# Surrogate-model predictions (not first-principles results)

- a-SiO₂-B₂O₃-CaO (21.2 mol% B₂O₃ and 14.5 mol% CaO, balance SiO₂): ML-r²SCAN+rVV10 (remark: a learned potential made the glass) Young's modulus 51.1 GPa